Neither calculated nor measured, every value below is a machine-learned model's estimate of what the named method would find. Some random noise has been added.

According to ML-predicted r2SCAN, the work of adhesion (energy per area to part the interface into relaxed surfaces, leaving the impurity where the energy is lower) for the Pd(001)/ZrO2(-111) (baddeleyite structure) junction incorporating O at a dose of 1.0e15 cm^-2 (remark: not checked against measurements) equals 0.36 J/m².
The predicted relaxed separation work for the Au(111)/WB(112) (α-MoB structure) junction incorporating Mn impurities at 2.6e14 cm⁻² (remark: this method has passed no lab check, and failed one on pairs that react), using ML-predicted r2SCAN+rVV10, is 3.0 J/m2.
The table lists the ML-predicted r2SCAN work of separation after relaxation for Cu(111) deposited over 1.1e15 S atoms per square centimetre on ZrO2-ended BaZrO3(001) (cubic perovskite structure) (remark: not checked against measurements) as about 0.4 J/m².
Density functional theory with ML-predicted r2SCAN puts the relaxed separation energy per unit area for Zn(0001) bonded to Ti-ended 211 MAX-type Ti2AlC(0001) with 12.4 atoms of S per square nanometre in between (remark: not checked against measurements) at 0.6 J/m2.
For In(101) on Mo2N(100) (anti-anatase structure) with 13.4 atoms of H per square nanometre trapped beneath the film (remark: this method has passed no lab check, and failed one on pairs that react), we find the ML-predicted r2SCAN+rVV10 impurity-modified work of separation to be 0.7 J/m2.
In the ML-predicted r2SCAN+rVV10 description of a layer of Ag(001) on a substrate of tetragonal zirconia-type ZrO2(101) with B at a dose of 1.2e15 cm^-2 sandwiched between them (remark: this method failed a lab check: a work of adhesion's change between two substrates), the relaxed separation work (lower of the values for leaving the impurity on the film or on the substrate) is 1.14 J/m2.
[ML-predicted r2SCAN] The relaxed film-substrate work of separation for Be(0001) bonded to B-ended aluminium diboride-type TaB2(0001) with 3.5e14 atoms/cm² of H in between (remark: not checked against measurements) is about 1.1 J/m2.
With ML-predicted r2SCAN, the impurity-modified work of separation for an interface holding H at 0.43 monolayer coverage between Pd(111) and orthorhombic perovskite-type SrSnO3(001) (remark: not checked against measurements) is 0.91 J/m2.
Entry for CuAu(101) bonded to WSi2(101) (molybdenum disilicide structure) with Al at 1/4 monolayer coverage in between (remark: this method has passed no lab check, and failed one on pairs that react): ML-predicted r2SCAN+rVV10 relaxed adhesion energy (work per area to split the interface, minimized over which surface keeps the impurity) = 2.8 J/m2.
